Estimated by a model fitted to DFT

HfO2 (space group Pca21), Cu at an interstitial site next to As substituting for O
functional: surrogate HSE06
binding energy (positive if they attract) (As_O(+4) + Cu_i(+2) → As_O–Cu_i(+6)): -0.59 eV

α-quartz SiO2 (space group P3221), complex of Sb at a site normally held by Si and a single Be atom replacing Si at nearest-neighbour separation
functional: estimated HSE06
remark: shallow levels aren't counted
transition level for +1/0 relative to the VBM: 1.25 eV

β-Ga2O3, interstitial Mn beside C in place of one O atom
functional: ML-HSE06
charge-conserving binding energy for C_O(+3) + Mn_i(+2) → C_O–Mn_i(+5): -1.04 eV

4H-SiC (space group P63mc), nearest-neighbor pair of Mg in place of one C atom and Cl on the C site
functional: estimated HSE06
remark: shallow levels aren't counted
0/-1 charge-state transition energy above the VBM: 2.73 eV